Output of a DFT surrogate.

We ran ML-DFT-r2SCAN on AlCaO2 (P-1, triclinic) (300 K) and found that its phonon thermal conductivity of the isotopically pure crystal is 7.4 W m-1 K-1.
We ran ML-DFT-r2SCAN on K2O7RaTa2 (I4/mmm, tetragonal) and found that its directionally averaged lattice thermal conductivity κl at room temperature for a monoisotopic composition (Peierls–Boltzmann equation, r2SCAN) is 5.0 W m-1 K-1.